Surrogate-model predictions

Ag(001) coating on FeB-type ZrSi(210); surrogate r2SCAN+rVV10 (remark: this method has passed no lab check, and failed one on pairs that react); work of separation: 2.14 J/m²